# Values estimated by a neural network for known or invented materials

Task: estimate the ML-r²SCAN result for In₅Ni₄Ru (space group P4/mmm).
Answer: formation energy -0.1 eV/atom

Q: What does ML-HSE give for Na₂CoSn₅ (space group I4̄2d)?
A: The estimated band gap is 0.0 eV.

Q: What does ML-r2SCAN+rVV10 give for CrHCl in bilayer form (remark: this method failed a lab check)?
A: The work of separation is 0.25 J/m².

Task: estimate the ML-r2SCAN and r2SCAN+rVV10 result for BiCu₂SbS₄ (space group P2₁/m).
Answer: static dielectric constant 39

Task: estimate the ML-r2SCAN+rVV10 result for an isolated Si solute atom in Ge (space group Cmce).
Answer: heat of solution from its element 0.4 eV

Q: What does ML-r2SCAN+rVV10 give for the neutral sulfur vacancy (V_S) in FeS (space group P4/nmm) (S-rich limit)?
A: The formation energy is 3.5 eV.

Q: What does ML-r2SCAN+rVV10 give for TaN-terminated Ta₂N(1̄21̄1) (ε-Fe2N structure) with a La(111) overlayer (remark: this method failed a lab check)?
A: The work of separation is 2.8 J/m².

Task: estimate the ML-r2SCAN+rVV10 result for ordered K₄IBr₀.₅Cl₀.₅O (space group Cc).
Answer: mean electron effective mass 0.4 m_e

Task: estimate the ML-r²SCAN result for Mg₂Ni₃PtGe₄ (space group P4̄m2).
Answer: plasma frequency 5.1 eV

Q: What does ML-r2SCAN+U give for perovskite PrRuO₃ (remark: without LO-TO splitting)?
A: The highest zone-center phonon frequency is 624 cm-1.

Q: What does ML-r2SCAN+rVV10 give for R-3c Ga2O3(0001) on P21 HfZrO4(001) [ferroelectric hafnia (100)] (remark: this method failed a lab check)?
A: The work of separation is 1.5 J/m².

Q: What does ML-r2SCAN with HSE06 band edges give for tantalum on the oxygen site (Ta_O) in SrTa₂O₆ (space group P4/m) (remark: further charges may be stable)?
A: The transition level above valence band (+1/0) is 3.8 eV.

Q: What does ML-r²SCAN give for non-crystalline niobium aluminum phosphorus oxide (Al/(Nb+Al+P) = 0.22, P/(Nb+Al+P) = 0.08) (remark: a learned potential made the glass)?
A: The static dielectric constant is 16.

Q: What does ML-r2SCAN+rVV10 give for Ba₂AuZrS₅ (space group Cmc2₁)?
A: The formation energy is -1.7 eV/atom.

Task: estimate the ML-r²SCAN result for an isolated Se solute atom in Zr (space group P6₃/mmc).
Answer: heat of solution from its element -1.2 eV

Q: What does ML-r2SCAN+rVV10 give for C10H18Cl4O2 (space group P21212)?
A: The hole mass is 11 m_e.